Neural-network predictions (not calculations)

hafnium silicate (I4_1/a), Na interstitial defect (Na_i)
functional: an ML model of the study of a defect (r²SCAN, against HSE06's band edges)
remark: further charges may be stable
defect formation enthalpy at mid-gap E_F under the growth conditions most favourable to the defect: 3.90 eV

In2Si2O7 (C2/m), Ti on Si's site, in the growth that favours it most
functional: ML-r²SCAN with HSE06 band edges
remark: further charges may be stable
defect formation energy with E_F halfway between the VBM and CBM: 0.66 eV

CaAs5F5 (P2_1), F vacancy defect (Vac_F), defect formation energy minimized over growth conditions
functional: ML-r²SCAN with HSE06 band edges
remark: further charges may be stable
defect formation energy with E_F halfway between the VBM and CBM: 1.12 eV

CdSe (P63mc), interstitial Na
functional: an ML model of the study of a defect (r²SCAN, against HSE06's band edges)
remark: further charges may be stable
defect formation enthalpy at mid-gap E_F under the growth conditions most favourable to the defect: -0.20 eV

CaYCuTeSe2 (Cmcm), substitutional Zn on the Cu site (Zn_Cu), defect formation energy minimized over growth conditions
functional: ML-r²SCAN+rVV10 with HSE06 band edges
remark: further charges may be stable
defect formation energy with E_F halfway between the VBM and CBM: 0.77 eV

calcium metagermanate (P2_1/c), substitutional La on the Ca site (La_Ca), defect formation energy minimized over growth conditions
functional: ML-r²SCAN with HSE06 band edges
remark: further charges may be stable
defect formation energy with E_F halfway between the VBM and CBM: -0.74 eV

Ag2SiTe3 (P-1), Zn interstitial defect (Zn_i), defect formation energy minimized over growth conditions
functional: ML-r²SCAN with HSE06 band edges
remark: further charges may be stable
defect formation energy with E_F halfway between the VBM and CBM: 1.76 eV

zinc tetraphosphide (P4_12_12), H interstitial defect (H_i), defect formation energy minimized over growth conditions
functional: ML-r²SCAN with HSE06 band edges
remark: further charges may be stable
defect formation energy with E_F halfway between the VBM and CBM: 1.26 eV